# Predictions of a model fitted to DFT for possibly hypothetical materials

With ML-r2SCAN+rVV10, we obtain for NaTlI2Br2 in Cmcm a hole mass of 1.4 m_e.
Calculations on Gd2Be3FeMo2O12 in P-43m with ML-r2SCAN+U yield a hole mass of 8 m_e.
With ML-r2SCAN+rVV10, we obtain for Ga7Te4AsSe4 in Cc a hole mass of 0.7 m_e.
With ML-r2SCAN, we obtain for Sc₃Al₂V₆Zn₄Ag₅Te₂₀ in P2₁/m a hole mass of 2.3 m_e.
Calculations on Ba₂Sr₂Sb₂S in I4/mmm with ML-r2SCAN+rVV10 yield a hole mass of 0.5 m_e.
With ML-HSE06 with spin-orbit coupling where it matters, averaged at 300 K, over all directions, we obtain for K₄CdBi₂ in R3̄m a mean hole mass in HSE06 of 2.2 mₑ.
Calculations on Sr6ScCd3In2Rh3O18 in P-1 with ML-r2SCAN yield a hole mass of 4 m_e.
Calculations on Ca₆VO₈ in I4/mmm with ML-r2SCAN yield a hole mass of 9 m_e.
Calculations on Zn₃ZrS₅ in Pmn2₁ with ML-r2SCAN+rVV10 yield a hole mass of 0.9 m_e.
With ML-r2SCAN+U, we obtain for MnAlO2(BO3) in Cmc21 a hole mass of 4 m_e.
With ML-r2SCAN, we obtain for NaBiHg2F8 in P-1 a hole mass of 4 m_e.
Calculations on CsSmSnO₄ in P4/nmm with ML-r2SCAN yield a hole mass of 4 m_e.